Predictions of a model fitted to DFT for real and hypothetical materials (not simulated directly)

P63mc BeO(10-10) on I-42d CuPN2(100), fit 3 was studied in ML-r²SCAN+rVV10 with HSE06 band edges, where its valence offset (film less substrate) equals -2.6 eV.

A neutral missing Al atom in tetragonal PuBe2AlTe4 (I-42m) (Al-rich) was studied in ML-r²SCAN+rVV10, where its formation energy equals 0.8 eV.

Y3Si5 on a 3C-SiC(001) substrate was studied in ML-r²SCAN, where its interface energy equals 1.9 J/m².

Within an ML model of a dielectric-dependent hybrid+SOC, PbHfO3/SrHfO3 on BaSnO3(001) (remark: this method failed a lab check) is found to have a hole barrier from the first layer into the second of 1.2 eV.